These calculated values have been blurred a little, so none is exact.

[approximate DFT (r2SCAN)] The upper bound on the migration barrier (in all three dimensions) for K$_{\mathrm{i}}$ migration in θ-aluminum(III) oxide (q = +1) is 2.97 eV.
The value we adopt for the approximate DFT (r2SCAN) upper bound on the migration barrier (in all three dimensions) of Sb$_{\mathrm{i}}$ migration in gallium mononitride (q = +3) (remark: In r2SCAN another form that isn't compact lies up to 0.1 eV below the one that the barrier counts from) is about 2.6 eV.
Method: approximate DFT (r2SCAN); property: upper bound on the migration barrier (in all three dimensions); structure: B$_{\mathrm{i}}$ migration in aluminium nitride (q = +3); value: about 1.41 eV.
When migration of the Sn$_{\mathrm{Ni}}$–V$_{\mathrm{Ni}}$ pair in orthorhombic nickel monosilicide is treated with approximate DFT (r2SCAN), the upper bound on the migration barrier (within the (0 0 1) plane) is 2.66 eV.
Estimated upper bound on the migration barrier (in all three dimensions) for Zr$_{\mathrm{i}}$ migration in α-quartz germanium(IV) oxide (q = +4) (approximate DFT (r2SCAN)): about 1.19 eV.
Evaluating the upper bound on the migration barrier (in all three dimensions) for Sn migration by the interstitial mechanism in InGaAs2 (P-4m2, ordered zinc-blende, charge +2) (remark: In r2SCAN a form with the displaced host atom further from the guest, or the host further rearranged, lies up to 0.1 eV below the lowest compact form) with approximate DFT (r2SCAN) gives 1.1 eV.
Checked the approximate DFT (r2SCAN) upper bound on the migration barrier (in all three dimensions) for Si$_{\mathrm{i}}$ migration in polar orthorhombic hafnium(IV) oxide (q = 0) and got about 2.05 eV.
